ML estimates for possibly hypothetical materials (not first-principles results):

At the ML-r2SCAN level, the (10-10) surface of NiAg [P63/mmc] shows an adsorption energy E$_{ads}$ of H at the r2SCAN level of -0.42 eV.

According to ML-RPBE, the (102) WV$_2$N$_6$ surface [P4$_2$/mnm] has an E$_{ads}$(N) from RPBE of 1.21 eV.

At the ML-r2SCAN level, the (01-12) surface of Y6VW [R3] shows a r²SCAN adsorption energy of CO of -3.36 eV.

At the ML-r2SCAN level, the (331) NiMgTb$_4$ surface [F$\bar{4}$3m] shows an adsorption energy E$_{ads}$ of N at the r2SCAN level of -3.08 eV.

According to an ML model of the study of adsorption in HSE06+D4 (starting from r2SCAN's structures), the (0001) RuCa$_2$Ge surface [P6$_3$/mmc] has an adsorption energy of chlorine from HSE06 with the D4 dispersion correction of -2.79 eV.

At the ML model of the study of adsorption in HSE06+D4 (starting from r2SCAN+rVV10's structures) level, the (001) Sr$_2$GeAs$_4$ surface [I$\bar{4}$2d] shows an adsorption energy of sulfur from HSE06 with the D4 dispersion correction of -0.89 eV.

According to ML-r2SCAN, the (10-1) surface of Cr9Ga6Si2C5 [C2] has a r²SCAN adsorption energy of OH of -0.89 eV.

At the ML-r2SCAN level, the (100) surface of TbB4AsPd6Rh8 [Cmmm] shows a r²SCAN adsorption energy of CO of -2.10 eV.

According to an ML model of the study of adsorption in HSE06 (starting from r2SCAN's structures), the (110) AlCuLa$_2$ surface [Fm$\bar{3}$m] has a HSE06 adsorption energy of Cl of -2.69 eV.

According to an ML model of the study of adsorption in HSE06+D4 (starting from r2SCAN+rVV10's structures), the (101) surface of NbMoSn4 [I4/mcm] has an adsorption energy of sulfur from HSE06 with the D4 dispersion correction of -1.84 eV.

According to ML-r2SCAN, the (510) surface of Fe7In3 [C2/m] has a r²SCAN adsorption energy of HCOO of -1.98 eV.

According to ML-r2SCAN, the (010) Al$_2$BiYS$_6$ surface [Pmn2$_1$] has a r²SCAN adsorption energy of COOH of 0.02 eV.

At the ML-RPBE level, the (100) Ta$_3$Si$_2$ surface [P4/mbm] shows a RPBE adsorption energy of CO of -2.02 eV.

According to ML-RPBE, the (110) NbCrYCaO$_6$ surface [Pc] has an E$_{ads}$(O) from RPBE of -1.29 eV.

At the ML-RPBE level, the (103) surface of FeRuPd2 [I4/mmm] shows a RPBE adsorption energy of CO of -1.63 eV.

At the ML-RPBE level, the (100) Sc$_{14}$Nb$_2$Ta$_2$SnTe surface [I$\bar{4}$m2] shows an E$_{ads}$(C) from RPBE of 0.33 eV.